interface between Cr(110) and SrO-terminated SrTiO₃(001)
functional: ML-r2SCAN+rVV10 with HSE06 band edges
Schottky barrier Φn: 0.27 eV

interface between Os(0001) and LiCl(001)
functional: ML-r2SCAN+rVV10 with HSE06 band edges
Schottky barrier Φn: 4.29 eV

interface between Ag(001) and ScN(001)
functional: ML-r2SCAN+rVV10 with HSE06 band edges
Schottky barrier Φn: -0.10 eV

interface between Rh(111) and La-terminated La₂SiO₅(010)
functional: ML-r2SCAN+rVV10 with HSE06 band edges
Schottky barrier Φn: 2.87 eV

interface between TiN(001) and HfSiO₄(100)
functional: ML-r2SCAN+rVV10 with HSE06 band edges
Schottky barrier Φn: 1.71 eV

CuPd(110) on SiO2(0001) (quartz structure)
functional: ML-r2SCAN+rVV10 with HSE06 band edges
Schottky barrier Φn: 2.61 eV

interface between Ag(111) and GaPO₄(01−12)
functional: ML-r2SCAN+rVV10 with HSE06 band edges
Schottky barrier Φn: 2.51 eV

interface between Ca(001) and LaOBr(001)
functional: ML-r2SCAN+rVV10 with HSE06 band edges
Schottky barrier Φn: 0.42 eV

interface between Ag(111) and CaTiO₃(001)
functional: ML-r2SCAN+rVV10 with HSE06 band edges
Schottky barrier Φn: 0.37 eV

CuPd(110) on ScPO4(100) (zircon structure)
functional: ML-r2SCAN+rVV10 with HSE06 band edges
Schottky barrier Φn: 2.39 eV

interface between Nb(110) and Li₃PO₄(010)
functional: ML-r2SCAN+rVV10 with HSE06 band edges
Schottky barrier Φn: 3.29 eV

interface between Pd(111) and zinc blende-type SiC(110)
functional: ML-r2SCAN+rVV10 with HSE06 band edges
Schottky barrier Φn: 0.89 eV

Ag(001) on MgF2(101) (rutile structure)
functional: ML-r2SCAN+rVV10 with HSE06 band edges
Schottky barrier Φn: 2.90 eV

interface between Pd(001) and SrO-terminated SrTiO₃(001)
functional: ML-r2SCAN+rVV10 with HSE06 band edges
Schottky barrier Φn: 1.50 eV

interface between CuZn(110) and LaOBr(001)
functional: ML-r2SCAN+rVV10 with HSE06 band edges
Schottky barrier Φn: 1.93 eV

interface between CuZn(110) and corundum-type In₂O₃(0001)
functional: ML-r2SCAN+rVV10 with HSE06 band edges
Schottky barrier Φn: -0.27 eV